These calculated values have been blurred a little, so none is exact.

In this work, the segregation energy at the most favorable site for yttrium in hexagonal close-packed cobalt at 650 K at the approximate r2SCAN level is about -1.52 eV.
The value we adopt for the approximate HSE06 highest transition-state energy among solute hops of migration of the N$_{\mathrm{O}}$–Va$_{\mathrm{O}}$ pair in tetragonal SrTiO$_3$ (I4/mcm, #140, singly positive) (remark: The test that the top is a first-order saddle didn't settle) is 1.49 eV.
Next is F substituting for O adjacent to a vacant Ti site in anatase (TiO$_2$) (remark: the host may rearrange around F_O–v_Ti(+2); the host may rearrange around F_O–v_Ti(+1)), where approximate HSE06 puts the charge-state transition level (2+/+) under the CBM at about 2.97 eV.
Approximate r2SCAN | substitutional Bi on Ge or Si sites at the Ge/Si(111) interface (1.95×10¹⁴ per cm²) | substitutional impurity energy in the bulk of the germanium, referenced to the principal interfacial site | about 0.21 eV
When WSeS on PtSe2 is treated with approximate r²SCAN+rVV10 with HSE06 band edges, the conduction band offset of WSeS with respect to PtSe$_2$ is 0.39 eV.
Within approximate r²SCAN+rVV10 with HSE06 band edges, the valence band offset of HfNI with respect to MgAl$_2$S$_4$ for MgAl2S4 on HfNI (remark: this method failed a lab check: barrier for holes) comes to about 0.39 eV.
Question: For Si migration by the vacancy mechanism in Ta (Im-3m, bcc, on Ta's site, paired with a vacancy of Ta), what is the energy required to form a vacancy in approximate r2SCAN? Answer: about 2.60 eV.
